All results below come from a machine-learned surrogate that estimates what the named method would give; none is a calculation or measurement. Some random noise has been added.

The short answer is that the surrogate HSE06 sequential binding energy (energy with which the preformed neutral cluster holds one further neutral interstitial) for the dopant-decorated vacancy Bi2V in germanium after capturing interstitial Cu is about 2.38 eV.
With exchange and correlation described by surrogate HSE06, the pair binding strength (energy by which the neutral pair lies below its separate neutral constituents) for the first-neighbour pair formed by an extra Mn atom between lattice sites and a single Ga atom replacing Ge in SiGe, ordered as zinc blende (the real alloy is random) is about 1.6 eV.
In this work, the binding energy (energy released when two neutral defects form a neutral pair) for 3C-SiC containing Ta substituting for Si and substitutional Be on the Si site as nearest neighbours at the surrogate HSE06 level is 2.2 eV.
Note that the surrogate HSE06 neutral-pair binding energy for a single Br atom replacing O and a single O interstitial in adjacent positions in the HfSiO4 lattice is 2.9 eV.
Checked the surrogate HSE06 defect-pair binding energy for Co on the Ga sublattice adjacent to S substituting for O in InGaZnO4 (remark: all defects neutral) and got about 1.1 eV.
The short answer is that the surrogate r2SCAN+rVV10 relaxed separation work (lower of the values for leaving the impurity on the film or on the substrate) for the Co(0001)/baddeleyite-type ZrO2(-111) junction incorporating 3.4 atoms/nm² of Cl (remark: this method failed a lab check: a work of adhesion's change between two substrates) is 0.59 J/m².
Checked the surrogate r2SCAN work of separation after relaxation for Ag(111) deposited over 7.4e14 H atoms per square centimetre on B-ended aluminium diboride-type VB2(0001) (remark: not checked against measurements) and got 0.8 J/m2.
System: the interface between TiAl(101) and BeAl2O4(101) (olivine structure) containing Al at a dose of 4.4e14 cm^-2 (remark: not checked against measurements); functional: surrogate r2SCAN; relaxed interfacial work of separation: about 1.39 J/m2.
Surrogate r2SCAN+rVV10 predicts the relaxed work of adhesion for an overlayer of Ta(110) on N-ended Ta2N(-12-11) (ε-Fe2N structure) with Cr at a coverage of 1/3 ML at the buried interface (remark: this method has passed no lab check, and failed one on pairs that react) to be about 4.5 J/m2.
The surrogate HSE06 prediction for the interstitial trapping energy (energy before capture minus energy after, neutral charge states throughout) of the defect in Ge (Fd-3m) made by adding the W_i defect to a vacancy decorated with three Ga on adjacent substitutional sites is about 2.64 eV.
According to surrogate r2SCAN, the interfacial segregation energy for the Te-on-Si substitution at the interface between Mo3Ge and Si(001) (remark: an idealized interface) equals -2.37 eV.
Using surrogate r2SCAN, we find that the segregation energy per dopant atom for a substitutional Ga atom at the TaGe2 (CrSi2 type)/Ge(111) interface (remark: an idealized interface) is -0.5 eV.
In this work, the association energy (energy released on pairing, with all species neutral) for one Au atom in place of a host Ga atom paired with the V_Ga defect at nearest-neighbour distance in zinc-blende GaSb at the surrogate HSE06 level is 0.2 eV.
Turning to a film of Bi(0001) on NiSi(111) (MnP structure) with a sheet density of 2.6e14 N atoms per cm² at the interface (remark: this method has passed no lab check, and failed one on pairs that react), the surrogate r2SCAN+rVV10 relaxed work of separation (impurity left on the energetically preferred surface) amounts to 0.81 J/m2.
If surrogate HSE06 is used for substitutional Sc on the Si site in the first coordination shell of O substituting for N in β-Si3N4 (remark: all defects neutral), the resulting pairwise binding energy is 5.4 eV.
Based on surrogate r2SCAN+rVV10, the work of separation (relaxed, with the impurity staying on whichever surface gives the lower energy) for Ti-ended aluminium diboride-type TiB2(0001) covered first with 0.22 ML of O and then with Pd(111) (remark: this method has passed no lab check, and failed one on pairs that react) is estimated at 3.77 J/m².
Property: binding energy; system: Pt at a site normally held by Si in the first coordination shell of a single N interstitial in Si (remark: all defects neutral); surrogate HSE06 value: 1.3 eV.
Entry for Ag at a site normally held by Ga and an extra S atom between lattice sites in adjacent positions in the zinc-blende GaP lattice (remark: all defects neutral): surrogate HSE06 defect-defect binding energy = 0.66 eV.
